{"formula": "KTaO3/PbHfO3 on KTaO3(001)", "xc": "an ML model of a dielectric-dependent hybrid + SOC", "remark": "this method failed a lab check", "conduction band step from KTaO3 to PbHfO3 [eV]": 0.16}
{"formula": "Br8Cs3HgNa3", "sg": "No. 166", "xc": "ML-r2SCAN+rVV10", "average electron effective mass [mₑ]": 0.65}
{"formula": "Ca4In2Mg3", "sg": "No. 164", "case": "(01-11)-oriented surface", "xc": "ML-r2SCAN", "energy of hydrogen adsorption with the regularized-restored SCAN (r²SCAN) functional [eV]": -0.77}
{"formula": "Ba3Cd4Hg2S3Te6", "sg": "No. 115", "xc": "ML-r2SCAN", "predicted energy gap [eV]": 1.09}
{"formula": "Y3ScZn4Co", "sg": "Pmm2", "xc": "ML-r2SCAN, quasi-harmonic to first order", "direction-averaged linear expansion coefficient αL(300 K) computed with the r2SCAN functional [ppm/K]": 13.3}
{"formula": "La3O6Y", "sg": "No. 148", "case": "N_O defect", "xc": "ML-HSE06", "remark": "further charges may be stable", "donor level (+1/0) above Ev [eV]": 1.74}
{"formula": "Ge5Si6", "sg": "No. 166", "xc": "ML-r2SCAN+D4", "predicted energy gap [eV]": 0.63}
{"formula": "amorphous Ga0.6Ho0.4O1.5 on GaN", "xc": "ML-r2SCAN with hybrid band edges", "remark": "a learned potential made the glass; this method failed a lab check; 4f levels left out", "ΔEc (Ga0.6Ho0.4O1.5 minus GaN) [eV]": 0.83}
{"formula": "SrTiO3/K0.5Ag0.5Nb0.75Sb0.25O3 interface (substrate: SrZr0.75Hf0.25O3(001))", "xc": "an ML model of a dielectric-dependent hybrid + SOC", "remark": "this method failed a lab check", "conduction band step from SrTiO3 to K0.5Ag0.5Nb0.75Sb0.25O3 [eV]": -0.48}
{"formula": "CaO4P2", "sg": "No. 14", "case": "(010)-oriented surface, from the bulk band edges", "xc": "ML-HSE06", "valence band maximum below the vacuum level [eV]": 6.88}
{"formula": "C12H6Cl2Cu2FeN8", "sg": "No. 15", "xc": "ML-r2SCAN+rVV10", "average electron effective mass [mₑ]": 7.9}
{"formula": "tetragonal TiAlN2(001) [rock salt (100)] on top of cubic SrN2O6(100)", "xc": "ML-r2SCAN+rVV10 with HSE06 band edges", "remark": "this method failed a lab check", "electron barrier height [eV]": 0.92}